Surrogate-model predictions (not simulated directly).

According to ML-r2SCAN+rVV10, the PbF₂(111) (fluorite structure)–Re(0001) interface (remark: this method failed a lab check) has an interfacial work of separation of 0.9 J m-2.
According to ML-r2SCAN+rVV10, the Nb-terminated Nb₂AlC(0001) (211 MAX structure)–RuAl(110) interface (remark: this method failed a lab check) has an interfacial work of separation of 5.2 J m-2.
At the ML-r2SCAN+rVV10 level, the ZnF₂(110) (rutile structure)–Pb(111) interface (remark: this method failed a lab check) shows an interfacial work of separation of 0.4 J m-2.
At the ML-r2SCAN+rVV10 level, the CaMoO₄(001) (scheelite structure)–Ru(0001) interface (remark: this method failed a lab check) shows an interfacial work of separation of 1.1 J m-2.
At the ML-r2SCAN+rVV10 level, the Ta₂C(0001) (anti-CdI2 structure)–Al(001) interface (remark: this method failed a lab check) shows an interfacial work of separation of 4.2 J m-2.
At the ML-r2SCAN+rVV10 level, the Nb₂C(011̄2) (anti-CdI2 structure)–CuPd(110) interface (remark: this method failed a lab check) shows an interfacial work of separation of 3.7 J m-2.
At the ML-r2SCAN+rVV10 level, Pt(111) on NiSi2(110) (fluorite structure) (remark: this method failed a lab check) shows an interfacial work of separation of 4.2 J m-2.
According to ML-r2SCAN+rVV10, Ir(001) on TaN-ended Ta2N(10−11) (ε-Fe2N structure) (remark: this method failed a lab check) has an interfacial work of separation of 4.4 J m-2.
According to ML-r2SCAN+rVV10, Pd(111) on Al2O3(0001) (corundum structure) (remark: this method failed a lab check) has an interfacial work of separation of 1.3 J m-2.
At the ML-r2SCAN+rVV10 level, the KMgF₃(110) (cubic perovskite structure)–Ag(001) interface (remark: this method failed a lab check) shows an interfacial work of separation of 0.5 J m-2.
At the ML-r2SCAN+rVV10 level, the TaN-terminated Ta₂N(1̄21̄1) (ε-Fe2N structure)–Mo(110) interface (remark: this method failed a lab check) shows an interfacial work of separation of 4.7 J m-2.
At the ML-r2SCAN+rVV10 level, the V₂C(110) (ζ-Fe2N structure)–In(101) interface (remark: this method failed a lab check) shows an interfacial work of separation of 2.8 J m-2.
According to ML-r2SCAN+rVV10, CoAl(110) on Si-ended La2SiO5(010) (X1 oxyorthosilicate structure) (remark: this method failed a lab check) has an interfacial work of separation of 1.0 J m-2.
At the ML-r2SCAN+rVV10 level, the Sr-terminated SrHfO₃(101) (orthorhombic perovskite structure)–Sr(111) interface (remark: this method failed a lab check) shows an interfacial work of separation of 0.9 J m-2.
According to ML-r2SCAN+rVV10, the W-terminated WC(0001) (tungsten carbide structure)–Sb(0001) interface (remark: this method failed a lab check) has an interfacial work of separation of 1.7 J m-2.
At the ML-r2SCAN+rVV10 level, the KCl(110) (rock salt structure)–Tl(0001) interface (remark: this method failed a lab check) shows an interfacial work of separation of 0.3 J m-2.
According to ML-r2SCAN+rVV10, the AlF₃(112̄0) (rhombohedral trifluoride structure)–TiN(001) interface (remark: this method failed a lab check) has an interfacial work of separation of 0.5 J m-2.
At the ML-r2SCAN+rVV10 level, the BeO(112̄0) (wurtzite structure)–Cu(001) interface (remark: this method failed a lab check) shows an interfacial work of separation of 0.7 J m-2.
At the ML-r2SCAN+rVV10 level, the Ta-terminated Ta₂N(101̄1) (ε-Fe2N structure)–Pd(111) interface (remark: this method failed a lab check) shows an interfacial work of separation of 5.3 J m-2.
According to ML-r2SCAN+rVV10, Zn(0001) on YTaO4(010) (M′-fergusonite structure) (remark: this method failed a lab check) has an interfacial work of separation of 0.4 J m-2.
At the ML-r2SCAN+rVV10 level, the C-terminated Ti₃AlC(001) (antiperovskite structure)–Pb(111) interface (remark: this method failed a lab check) shows an interfacial work of separation of 1.5 J m-2.
According to ML-r2SCAN+rVV10, Al3Sc(111) on LaScO3(001) (orthorhombic perovskite structure) (remark: this method failed a lab check) has an interfacial work of separation of 1.4 J m-2.
According to ML-r2SCAN+rVV10, the SrF₂(111) (fluorite structure)–Ag(111) interface (remark: this method failed a lab check) has an interfacial work of separation of 0.4 J m-2.
At the ML-r2SCAN+rVV10 level, AgMg(110) on SiC(11−20) (4H structure) (remark: this method failed a lab check) shows an interfacial work of separation of 2.0 J m-2.
At the ML-r2SCAN+rVV10 level, the KBr(001) (rock salt structure)–Ca(111) interface (remark: this method failed a lab check) shows an interfacial work of separation of 0.2 J m-2.
At the ML-r2SCAN+rVV10 level, the LiGaO₂(010) (β-NaFeO2 structure)–Ag(001) interface (remark: this method failed a lab check) shows an interfacial work of separation of 0.9 J m-2.
At the ML-r2SCAN+rVV10 level, the KCl(001) (rock salt structure)–K(110) interface (remark: this method failed a lab check) shows an interfacial work of separation of 0.2 J m-2.
According to ML-r2SCAN+rVV10, Pb(111) on LiCl(001) (rock salt structure) (remark: this method failed a lab check) has an interfacial work of separation of 0.2 J m-2.
According to ML-r2SCAN+rVV10, the NbB(010) (CrB structure)–Os(0001) interface (remark: this method failed a lab check) has an interfacial work of separation of 5.3 J m-2.
According to ML-r2SCAN+rVV10, the Y₂Si₂O₇(111) (thortveitite structure)–Ca(001) interface (remark: this method failed a lab check) has an interfacial work of separation of 1.0 J m-2.
At the ML-r2SCAN+rVV10 level, the MoC(101̄1) (tungsten carbide structure)–NiAl(110) interface (remark: this method failed a lab check) shows an interfacial work of separation of 3.2 J m-2.
At the ML-r2SCAN+rVV10 level, CuPd(110) on Ti-ended Ti3AlC2(0001) (312 MAX structure) (remark: this method failed a lab check) shows an interfacial work of separation of 4.9 J m-2.